A fitted model's guesses (not calculations).

[ML-r²SCAN with hybrid band edges] a-Hf0.6Ge0.4O2 gate dielectric on GaAs (remark: a learned potential made the glass; this method failed a lab check): conduction band offset (CBO, Hf0.6Ge0.4O2 minus GaAs) = 1.71 eV
[ML-r2SCAN] KTl(OH)2 (space group I4/m): effective mass of electrons = 0.49 m0
[ML-r²SCAN+rVV10] Sb2Se2S (space group C2/m), (4 0 1) surface plane, from the bulk band edges: VBM depth below vacuum = 5.30 eV
[ML-r2SCAN] a-Al22.2Si8.8La7.3O61.8 (remark: a learned potential made the glass): energy of formation per atom = -3.22 eV per atom
[ML-r2SCAN] a-Si19.8Mg14.4Al4.7O61.1 (remark: a learned potential made the glass): predicted band gap E_g including band-tail states = 4.30 eV
[ML-r²SCAN, with HSE06's ε∞] Nd4BeSi2W4O23 (space group Pmmm): static relative permittivity = 11.4
[ML-r²SCAN+rVV10] C8H4MnO4 (space group P2/c): K_0 = 26.8 GPa
[ML-r2SCAN] a-HfSiO4 with a crystalline Tc overlayer, interfacial oxygen 2 nm⁻² (remark: a learned potential made the glass): unrelaxed W_ad = 1.27 J/m^2